1. NiWO4 in P2/c, Ni migration by the vacancy mechanism, charge: 2, path: the easiest: ML-HSE06 on a learned potential's paths migration energy 1.83 eV
2. ZrHf7S8 in Fm-3m, S migration by the vacancy mechanism, path: the easiest: ML-r²SCAN on a learned potential's paths migration energy 2.04 eV